{"formula": "Co5Zr4TiO15", "sg": "Cm", "case": "interstitial Ru, in the growth that favours it most", "xc": "ML-r²SCAN with HSE06 band edges", "remark": "further charges may be stable", "formation energy (EF = Eg/2) [eV]": 3.5}
{"formula": "MgCdSn2As4", "sg": "I-4", "case": "interstitial La", "xc": "an ML model of the study of a defect (r²SCAN+rVV10, against HSE06's band edges)", "remark": "further charges may be stable", "ΔHf of the defect at EF = E_VBM + Eg/2 in its most favorable growth limit [eV]": 2.9}
{"formula": "Sr₃AlSb₃", "sg": "Cmce", "case": "titanium on the aluminum site, defect formation energy minimized over growth conditions", "xc": "ML-r²SCAN+rVV10 with HSE06 band edges", "remark": "further charges may be stable", "formation energy (EF = Eg/2) [eV]": 0.7}
{"formula": "AgZn2AlTe4", "sg": "I-42m", "case": "interstitial Na, in the growth that favours it most", "xc": "ML-r²SCAN+rVV10 with HSE06 band edges", "remark": "further charges may be stable", "formation energy (EF = Eg/2) [eV]": 1.5}
{"formula": "ordered Ba₀.₅Ca₀.₅Te₂", "sg": "P4/nbm", "case": "nitrogen on the tellurium site, defect formation energy minimized over growth conditions", "xc": "ML-r²SCAN+rVV10 with HSE06 band edges", "remark": "further charges may be stable", "formation energy (EF = Eg/2) [eV]": 3.5}
{"formula": "defect spinel Zn₂Ti₃O₈", "case": "lithium on the zinc site, defect formation energy minimized over growth conditions", "xc": "ML-r²SCAN with HSE06 band edges", "remark": "further charges may be stable", "formation energy (EF = Eg/2) [eV]": 0.7}
{"formula": "orthorhombic antiperovskite Ca₃GeO", "sg": "Pnma", "case": "vacant oxygen site, defect formation energy minimized over growth conditions", "xc": "ML-r²SCAN+rVV10 with HSE06 band edges", "remark": "further charges may be stable", "formation energy (EF = Eg/2) [eV]": 1.0}
{"formula": "ZnBeTe2", "sg": "Pmn21", "case": "In on Zn's site, in the growth that favours it most", "xc": "ML-r²SCAN+rVV10 with HSE06 band edges", "remark": "further charges may be stable", "formation energy (EF = Eg/2) [eV]": 1.0}
{"formula": "MgP₂", "sg": "Pna2₁", "case": "oxygen on the phosphorus site", "xc": "an ML model of the study of a defect (r²SCAN, against HSE06's band edges)", "remark": "further charges may be stable", "ΔHf of the defect at EF = E_VBM + Eg/2 in its most favorable growth limit [eV]": 2.9}
{"formula": "Cs₃Li₂MgPSeS", "sg": "P4/nmm", "case": "selenium-on-magnesium antisite defect, defect formation energy minimized over growth conditions", "xc": "ML-r²SCAN with HSE06 band edges", "remark": "further charges may be stable", "formation energy (EF = Eg/2) [eV]": 2.0}
{"formula": "Ba₄Tl₂S₂Se₅", "sg": "P4/mbm", "case": "lead on the thallium site", "xc": "an ML model of the study of a defect (r²SCAN+rVV10, against HSE06's band edges, with one trapped carrier's self-interaction removed)", "remark": "further charges may be stable", "ΔHf of the defect at EF = E_VBM + Eg/2 in its most favorable growth limit [eV]": 0.4}
{"formula": "LiCaP", "sg": "P63/mmc", "case": "Ge on P's site", "xc": "an ML model of the study of a defect (r²SCAN, against HSE06's band edges)", "remark": "further charges may be stable", "ΔHf of the defect at EF = E_VBM + Eg/2 in its most favorable growth limit [eV]": 0.5}